Neural-network predictions for known or invented materials (not first-principles results):

Q: What does ML-DFT-HSE06 give for the NbRb2Se3(110) surface in P-1, no. 2 (from the bulk band edges)?
A: The ionization potential is 3.88 eV.

Task: estimate the ML-DFT-r2SCAN result for Hf7Mn3FeCo7 in P4/mmm.
Answer: estimated E_gap 0.00 eV

Task: estimate the ML-DFT-r2SCAN result for MgCu2 on ZnS(110).
Answer: interfacial energy per unit area (γ_int) 0.03 J/m^2

Q: What does ML-r²SCAN+rVV10 give for In–Al–Ge–O glass (35.2 at.% In, 2.4 at.% Al, 2 at.% Ge and 60.4 at.% O) (remark: a learned potential made the glass)?
A: The Young modulus is 109 GPa.

Task: estimate the ML-DFT-r2SCAN result for the Fe4Hf3Ge2Si2(121) surface in Immm, no. 71.
Answer: electron work function 4.30 eV

Task: estimate the ML-r²SCAN+rVV10 result for RbNaAsH in P3m1.
Answer: incompressibility 16.0 GPa

Q: What does ML-r²SCAN+rVV10 give for W2In6TeO18 in P2_1, no. 4?
A: The ΔH_f is -1.94 eV per atom.

Q: What does ML-r²SCAN+rVV10 give for the AlPtSc(210) surface in Pnma, no. 62?
A: The electron work function is 4.06 eV.